Mo2PrGa intermetallic in P4/mmm, no. 123 was studied in ML-r2SCAN meta-GGA, where its states at the Fermi level equals 0.546 per eV per atom. Within ML-r2SCAN meta-GGA, Y4VSn4Te2As3Se2 in P-62m, no. 189 is found to have a states at the Fermi level of 0.244 per eV per atom. Sc2IrSn16 intermetallic in R3m, no. 160 was studied in ML-r2SCAN meta-GGA, where its states at the Fermi level equals 0.424 per eV per atom. Within ML-r2SCAN meta-GGA, AgZr6S12 (silver zirconium sulfide) in C2/m, no. 12 is found to have a states at the Fermi level of 0.281 per eV per atom.